Learned estimates of DFT results for known or invented materials.

When a CdSSe (Se fraction 0.4375)/InAlSb (In fraction 0.5) heterostructure on a (001) GaSb substrate is calculated with ML-HSE06+SOC (remark: this method failed a lab check), the barrier height for electrons going from CdS0.5625Se0.4375 to In0.5Al0.5Sb is 1.03 eV.